Surrogate-model predictions

[estimated r2SCAN+rVV10] perovskite CaSnO3(100)/YScO3(100): work of separation = 3.41 J/m²
[estimated r2SCAN+rVV10] CoGe2(201)/NaRhO2(0001) (remark: this method failed a lab check: work of separation): work of separation = 0.89 J/m²
[estimated r2SCAN+rVV10] Im-3m Fe(110) on Pnnm Pd2B(101): work of separation = 4.19 J/m²
[estimated r2SCAN+rVV10] Ta2C(01-11)/SiSe2(100) (remark: this method failed a lab check: work of separation): work of separation = 1.87 J/m²
[estimated r2SCAN+rVV10] Pm-3m YMg(100) on I4/mcm Ba3SiO5(110) (remark: this method failed a lab check: work of separation): work of separation = 1.66 J/m²
[estimated r2SCAN+rVV10] FeNi3(100)/YB4(001): work of separation = 4.56 J/m²
[estimated r2SCAN+rVV10] Fm-3m NiSi2(110) on P6/mmm ZrB2(0001): work of separation = 4.04 J/m²
[estimated r2SCAN+rVV10] R-3m KLaO2(10-14) on F-43m BN(110): work of separation = 1.36 J/m²
[estimated r2SCAN+rVV10] cubic La(111)/AlInP2(112) [zincblende (110)] (remark: this method failed a lab check: work of separation): work of separation = 2.13 J/m²
[estimated r2SCAN+rVV10] LaH2(111)/NiSb2(010): work of separation = 1.52 J/m²
[estimated r2SCAN+rVV10] Tl(0001) deposited on Ga2O3(010) (β-gallia type) (remark: this method failed a lab check: a work of adhesion's change between two substrates): work of separation = 0.92 J/m²
[estimated r2SCAN+rVV10] CaPtF6(01-12)/ZnGa2O4(111): work of separation = 0.93 J/m²
[estimated r2SCAN+rVV10] Pt(111)/SiO2(100) (P4_12_12) (remark: this method failed a lab check: work of separation): work of separation = 2.1 J/m²
[estimated r2SCAN+rVV10] C2/c CaGa4O7(100) on I-42d CaGeN2(101): work of separation = 2.7 J/m²
[estimated r2SCAN+rVV10] YAg(100)/W5Si3(110): work of separation = 3.37 J/m²
[estimated r2SCAN+rVV10] I4/mmm In(001) on P4/nmm SrHCl(001) (remark: this method failed a lab check: work of separation): work of separation = 0.24 J/m²
[estimated r2SCAN+rVV10] fcc Co(111)/Ta2Si(112): work of separation = 4.61 J/m²
[estimated r2SCAN+rVV10] Pm-3m RuAl(111) on Pnma IrSi(011): work of separation = 4.61 J/m²
[estimated r2SCAN+rVV10] NbAs2(001)/NbGa3(101): work of separation = 2.59 J/m²
[estimated r2SCAN+rVV10] Pt3Sn(111) deposited on rock salt-structured SrO(110) (remark: this method failed a lab check: a work of adhesion's change between two substrates): work of separation = 1.61 J/m²
[estimated r2SCAN+rVV10] Pnma PdSi(111) on P-6m2 WC(10-10): work of separation = 3.1 J/m²
[estimated r2SCAN+rVV10] P63/mmc Tm(10-11) on P21/m Pt6Si5(001): work of separation = 4.27 J/m²
[estimated r2SCAN+rVV10] Cd(0001) deposited on TiAl-ended antiperovskite-structured Ti3AlN(111) (remark: this method has passed no lab check, and failed one on pairs that react): work of separation = 2.18 J/m²
[estimated r2SCAN+rVV10] P-6m2 WC(10-11) on Aem2 Ta3S2(010): work of separation = 1.73 J/m²